# Values estimated by a neural network for materials that may not exist

With ML-r2SCAN, we obtain for orthorhombic Al2CuIn3 [Pmma, no. 51] an atomic volume of 21 Å3/atom.
Calculations on triclinic Li2AgPaBr8 [P-1, no. 2] with ML-r²SCAN+U shifted to the HSE06 gap yield an energy at which direct absorption first reaches 10 per micrometre of 3.0 eV.
With ML-r2SCAN, we obtain for monoclinic K4SrU3O12 [Cc, no. 9] a r2SCAN band gap without spin-orbit coupling of 2.2 eV.
With ML-r²SCAN+rVV10, we obtain for NiSi2 (111)/SiO2 (110) (I-42d) an interfacial dipole shift of -2.4 eV.